Hf(0001) on YAlO3(010) (orthorhombic perovskite structure) was studied in ML-r2SCAN+rVV10 with HSE06 band edges, where its Schottky barrier Φ_n equals 3.1 eV. Within ML-r2SCAN+rVV10 with HSE06 band edges, Fe(110) on MgO(110) (rock salt structure) is found to have a Schottky barrier Φ_n of 2.8 eV. Within ML-r2SCAN+rVV10 with HSE06 band edges, the Co(0001)/Sr-terminated SrZrO3(010) interface is found to have a Schottky barrier Φ_n of 1.8 eV. the Sn(100)/layered boron nitride-structured BN(0001) interface was studied in ML-r2SCAN+rVV10 with HSE06 band edges, where its Schottky barrier Φ_n equals 2.9 eV. Within ML-r2SCAN+rVV10 with HSE06 band edges, the Tl(0001)/Hf-terminated SrHfO3(010) interface is found to have a Schottky barrier Φ_n of 2.2 eV. Within ML-r2SCAN+rVV10 with HSE06 band edges, the Zn(0001)/Y2SiO5(−111) interface is found to have a Schottky barrier Φ_n of 2.8 eV. Within ML-r2SCAN+rVV10 with HSE06 band edges, the TiAl(101)/YF3(111) interface is found to have a Schottky barrier Φ_n of 3.3 eV. Within ML-r2SCAN+rVV10 with HSE06 band edges, the Sn(100)/rutile-structured GeO2(100) interface is found to have a Schottky barrier Φ_n of -0.3 eV. Within ML-r2SCAN+rVV10 with HSE06 band edges, the NiAl(110)/Ta2O5(100) interface is found to have a Schottky barrier Φ_n of 0.6 eV. the Al(111)/Sr-terminated SrHfO3(101) interface was studied in ML-r2SCAN+rVV10 with HSE06 band edges, where its Schottky barrier Φ_n equals 1.5 eV. Within ML-r2SCAN+rVV10 with HSE06 band edges, the Cr(110)/YAlO3(010) interface is found to have a Schottky barrier Φ_n of 3.4 eV. Within ML-r2SCAN+rVV10 with HSE06 band edges, the Bi(0001)/La2SiO5(−101) interface is found to have a Schottky barrier Φ_n of 3.3 eV. Ga(010) on ZnO(11−20) (wurtzite structure) was studied in ML-r2SCAN+rVV10 with HSE06 band edges, where its Schottky barrier Φ_n equals -0.1 eV. Within ML-r2SCAN+rVV10 with HSE06 band edges, Co(0001) on Pb-ended PbTiO3(100) (tetragonal perovskite structure) is found to have a Schottky barrier Φ_n of 1.1 eV. Within ML-r2SCAN+rVV10 with HSE06 band edges, the K(110)/diamond-structured C(001) interface is found to have a Schottky barrier Φ_n of 3.8 eV. Within ML-r2SCAN+rVV10 with HSE06 band edges, Fe(110) on Li3PO4(110) (lithiophosphate structure) is found to have a Schottky barrier Φ_n of 4.2 eV.